Read every value below as a machine-learned estimate of what the stated method would give, not as a calculation or measurement. Some random noise has been added.

With the surrogate r²SCAN functional, the impurity-modified work of separation for LaScO3(100) coated with Cu(111), with carbon at a dose of 5.1e14 cm^-2 at the boundary (remark: not checked against measurements) works out to 0.97 J m⁻².
Question: For the Au–Sr complex (Au_Si–Sr_Si) in zinc-blende GeSi (F-43m, No. 216, chemically ordered alloy), what is the pair binding energy for neutral pair from neutral constituents (positive means attraction) in surrogate HSE06? Answer: 0.95 eV.
When the Pb(001)/Ti2N(111) junction incorporating oxygen at 1.25 monolayer coverage (remark: not checked against measurements) is treated with surrogate r²SCAN, the relaxed separation work is about 0.3 J m⁻².
Next is interstitial Au next to interstitial O in zinc-blende GaSb (F-43m), where surrogate HSE06 puts the binding energy (positive if they attract) (between neutral defects) at about 0.78 eV.
Using surrogate r2SCAN+rVV10, we find that the film-substrate work of separation (including relaxation, with the impurity remaining on the surface where it is more stable) for In(101) on Al-terminated Ta2AlC(0001) with 1.1e15 fluorine atoms per square centimetre trapped beneath the film (remark: this method has passed no lab check, and failed one on pairs that react) is 0.7 J m⁻².
For an extra sulfur atom between lattice sites in the interfacial region of Au/SiGe(110) (remark: an idealized interface), we find the surrogate r²SCAN energy of segregation (dopant at the optimal interface site minus dopant in the semiconductor) to be -2.6 eV.
For a Ta_Si-Sᵢ pair in zinc-blende Si₀.₅Ge₀.₅ (an ordered alloy), surrogate HSE06 gives the binding energy (positive if they attract) (between neutral defects) as 2.4 eV.
Surrogate HSE06 association energy for neutral defects (positive if bound) for Y on W's site next to interstitial Nb in 2H-WS2 (P63/mmc): 2.05 eV.
The surrogate r²SCAN value of the work of separation (relaxed, with the impurity staying on whichever surface gives the lower energy) for the Mo(110)/W2C(111) junction incorporating oxygen at a coverage of 0.43 ML (remark: not checked against measurements) is 2.6 J m⁻².
Property: E_b (neutral defects, energy cost of separating the pair); system: the Au_Si-Ni_Si associate in zinc-blende SiGe (ordered arrangement of the alloy atoms); surrogate HSE06 value: about 0.7 eV.
The surrogate HSE06 number for the binding energy for neutral defects (positive means attraction) of Sn_Ge-Oᵢ in quartz-type GeO₂ is 0.4 eV.
Note that the surrogate r2SCAN+rVV10 relaxed work of separation for an interface holding a sheet density of 1.3e15 fluorine atoms per cm² between Co(0001) and tetragonal zirconia-structured ZrO2(101) (remark: this method failed a lab check: a work of adhesion's change between two substrates) is 1.11 J m⁻².
For a system consisting of a single gold interstitial at the buried interface of a-ErLaO3-covered Si(001) (remark: an idealized interface; a learned potential made the glass), the surrogate r²SCAN segregation energy per dopant atom is about -1.7 eV.
The binding energy of the complex (neutral defects, > 0 is attractive) obtained with surrogate HSE06 for C on the O site paired with C on the O site in rutile stannic oxide is 2.7 eV.
The value we adopt for the surrogate r²SCAN segregation energy (final minus initial energy as the dopant leaves the semiconductor interior for the best interface site) of an extra carbon atom between lattice sites at the interface of La2Ni3 (relaxed from COD 1540869) on Si(110) (remark: an idealized interface) is about -2.4 eV.
Our surrogate r²SCAN estimate of the segregation energy (negative when the best interface site is more stable than a site inside the semiconductor) for nitrogen at a site normally held by Si at the interface of V on SiGe(001) (remark: an idealized interface) is -3.7 eV.
The surrogate HSE06 prediction for the pairing energy (neutral defects, isolated defects minus complex) of the Ni_Ge–Cu_Ge complex in Ge is about 0.2 eV.
The relaxed work of separation that surrogate r²SCAN assigns to the Au(001)/Al-terminated Nb2AlC(0001) stack with 1/2 ML of nitrogen between the layers (remark: not checked against measurements) is 1.7 J m⁻².
